Estimated by a model fitted to DFT

- Pmmn Ag3Sn(100) on P4/nmm TaMoN(001): ML-r²SCAN+rVV10 work of separation per unit area 1.41 J/m²
- film of tetragonal PbTiO3 (100) on monoclinic As2S3 (010): ML-r²SCAN+rVV10 work of separation per unit area 0.55 J/m²